Predictions of a model fitted to DFT for materials that may not exist.

When Cu1 S1 Sr1 Te2 Y1 (No. 63) is calculated with ML-r2SCAN+rVV10, the mean electron effective mass is 0.5 m_e.

We ran ML-r2SCAN+rVV10 on C$_{24}$H$_{31}$BN$_9$In (R3m, no. 160) and found that its mean electron effective mass is 6 m_e.

We ran ML-r2SCAN+rVV10 on Li$_3$PaTa$_2$F$_{18}$ (Ima2, no. 46) and found that its mean electron effective mass is 48 m_e.

When BaSr$_2$Hf$_3$Np$_3$N$_{12}$ (R3m, no. 160) is calculated with ML-r²SCAN, the mean electron effective mass is 4 m_e.

When Si$_2$Ge$_8$As$_6$Se$_{27}$ (P$\bar{3}$m1, no. 164) is calculated with ML-r2SCAN+rVV10, the mean electron effective mass is 0.3 m_e.

When CeBa3Rb3Se8 (Cm) is calculated with ML-r2SCAN+rVV10, the mean electron effective mass is 24 m_e.

When Ca$_2$IBrF$_2$ (P4mm, no. 99) is calculated with ML-r2SCAN+rVV10, the mean electron effective mass is 0.8 m_e.

We ran ML-r2SCAN+U on Mn$_2$O$_2$(SeO$_3$) (P$\bar{1}$, no. 2) and found that its mean electron effective mass is 3 m_e.

We ran ML-r²SCAN on FrV$_2$AsO$_8$ (P$\bar{1}$, no. 2) and found that its mean electron effective mass is 6 m_e.

When SrLaMgSbO$_6$ (I4/mmm, no. 139) is calculated with ML-r²SCAN, the mean electron effective mass is 0.5 m_e.

When CuGa5S8 (F-43m) is calculated with ML-r²SCAN, the mean electron effective mass is 0.18 m_e.

When KTl$_3$U$_2$S$_6$ (C2/m, no. 12) is calculated with ML-r2SCAN+rVV10, the mean electron effective mass is 7 m_e.